Surrogate-model predictions

1. Ag(111) on SiC(110) (zinc blende structure): ML-estimated r2SCAN+rVV10 (remark: this method failed its lab check) ideal work of separation (W_sep) 1.94 J m⁻²
2. hexagonal SrAgP (0001) covered by fcc silver (111): ML-estimated r2SCAN+rVV10 (remark: this method failed a lab check: work of separation) separation work 1.22 J m⁻²
3. Pm-3m TiTc(100) on I41/a SrZnF4(001): ML-estimated r2SCAN+rVV10 (remark: this method failed a lab check: work of separation) separation work 1.34 J m⁻²
4. hexagonal molybdenum ditelluride (0001) covered by hexagonal Mo2GaC (10-12): ML-estimated r2SCAN+rVV10 (remark: this method failed a lab check: work of separation) separation work 0.94 J m⁻²
5. rhombohedral gallium fluoride (01-12) covered by C15 HfMo2 (111): ML-estimated r2SCAN+rVV10 (remark: this method failed a lab check: work of separation) separation work 2.46 J m⁻²
6. tetragonal niobium tetratelluride (110) covered by tetragonal iron palladium (001): ML-estimated r2SCAN+rVV10 separation work 2.12 J m⁻²
7. monoclinic yttrium tantalate (001) covered by cubic copper tantalum sulfide (110): ML-estimated r2SCAN+rVV10 separation work 0.76 J m⁻²
8. Fm-3m Ir(110) on P63/mmc V2AlC(0001): ML-estimated r2SCAN+rVV10 separation work 6.22 J m⁻²
9. tetragonal TiAlN2 (001) [rock salt (100)] covered by hexagonal pentatitanium trisilicide (10-10): ML-estimated r2SCAN+rVV10 separation work 3.4 J m⁻²
10. rhombohedral sodium yttrium sulfide (0001) covered by tetragonal barium ditelluride (112): ML-estimated r2SCAN+rVV10 separation work 0.55 J m⁻²
11. trigonal tin diselenide (0001) covered by trigonal barium zincate (10-10): ML-estimated r2SCAN+rVV10 separation work 0.37 J m⁻²
12. CuPd (110) on top of titanium carbide (110): ML-estimated r2SCAN+rVV10 (remark: this method has passed no lab check, and failed one on pairs that react) ideal work of separation (W_sep) 3.8 J m⁻²